At the ML-r2SCAN+rVV10 shifted to the HSE06 gap level, tetragonal rubidium potassium magnesium arsenide (RbKMg2As2) in P4mm shows a refractive index at 589 nm (along c) of 2.81.
At the ML-r2SCAN shifted to the HSE06 gap level, rhombohedral sodium scandium aluminum oxide (Na4ScAl3O8) in R-3m shows a refractive index at 589 nm (along c) of 1.71.
At the ML-r2SCAN shifted to the HSE06 gap level, orthorhombic Cd1 Cs1 Li1 O7 Sb2 in Pmc2_1 shows a refractive index at 589 nm (along c) of 1.92.
According to ML-r2SCAN+rVV10 shifted to the HSE06 gap, triclinic C14H9F3N3 in P-1 has a refractive index at 589 nm (along c) of 1.90.
At the ML-r2SCAN+rVV10 shifted to the HSE06 gap level, trigonal Ra3 S2 Se1 in P-3m1 shows a refractive index at 589 nm (along c) of 2.21.
At the ML-r2SCAN+rVV10 shifted to the HSE06 gap level, rhombohedral Br1 I1 N2 Sr4 in R-3m shows a refractive index at 589 nm (along c) of 2.29.
According to ML-r2SCAN+rVV10 shifted to the HSE06 gap, orthorhombic barium yttrium copper selenide (BaYCuSe3) in Cmcm has a refractive index at 589 nm (along c) of 2.78.
According to ML-r2SCAN+U+rVV10 shifted to the HSE06 gap, NiMnBr4 in P2/m has a refractive index at 589 nm (along c) of 2.05.